These calculated values have been blurred a little, so none is exact

Task: estimate the approximate HSE06 result for a N_O substitution beside a Hf_Al substitution in θ-Al2O3.
Answer: binding energy (positive if they attract) (Hf_Al(+1) + N_O(0) → Hf_Al–N_O(+1)) -0.09 eV

Task: estimate the approximate HSE06 result for S on the O site paired with a missing O atom in monoclinic HfO2 (remark: a level of S_O–v_O may be missing).
Answer: binding energy (positive if they attract) (S_O(0) + v_O(+2) → S_O–v_O(+2)) 1.65 eV

Q: What does approximate HSE06 give for Mn substituting for Ga in the first coordination shell of Li occupying one Ga site in wurtzite GaN?
A: The binding energy of the pair in charge state -1 is 1.32 eV.

Task: estimate the approximate HSE06 result for the V_In defect in the first coordination shell of the Sn-on-In substitution in cubic In2O3.
Answer: binding energy (positive if they attract) (between neutral defects) 0.71 eV

Q: What does approximate HSE06 give for a complex of a B_C substitution and N in place of one C atom in 4H-SiC?
A: The binding energy (attraction positive) for B_C(0) + N_C(+1) → B_C–N_C(+1) is 0.38 eV.